Estimates for ideal, clean interfaces

1. cubic Sc$_3$InN (110)/orthorhombic BaAg$_2$ (112): surrogate r2SCAN+rVV10 interface separation energy 1.6 J/m²